Machine-learning estimates, not calculations

At the ML-predicted HSE06 level, Ti on In's site next to Y on In's site in bixbyite In2O3 shows a binding energy (positive if they attract) (Ti_In(+1) + Y_In(0) → Ti_In–Y_In(+1)) of 0.1 eV.
According to ML-HSE06, a nearest-neighbor pair of Re in place of one Hf atom and a Nb atom occupying a Hf site in monoclinic HfO2 has a binding energy (positive if they attract) (Fermi level at mid-gap) of -0.13 eV.
According to surrogate HSE06, a fluorine interstitial beside tungsten replacing a gallium atom in hexagonal GaN (remark: shallow levels aren't counted) has a transition level above valence band (+1/0) of 2.34 eV.
At the estimated r2SCAN level, the Se interstitial [0] in β-Si3N4 shows a diffusion barrier of 0.3 eV.
At the ML-HSE06 level, Mg in place of one La atom paired with N at an O site in hexagonal La2O3 (P-3m1) (remark: shallow levels aren't counted) shows a transition level above valence band (+4/+3) of 1.51 eV.
According to estimated HSE06, the first-neighbour pair formed by a vacancy on the B sublattice and one N atom in place of a host As atom in zinc-blende BAs has an energy released by the reaction N_As(0) + v_B(0) → N_As–v_B(0) of 0.79 eV.
According to ML-predicted r2SCAN, interstitially diffusing C with charge +2 in Si (Fd-3m) (diamond-cubic) has a migration barrier of 0.79 eV.
According to ML-estimated HSE06, an extra, interstitial Li atom paired with interstitial Mn in germanium has a complex binding energy for total charge +1 of 0.3 eV.